crystal, symmetry, method, estimated energy gap [eV]
As2 Ca3 Rb4 S2, Cccm, ML-HSE06+D3, 2.14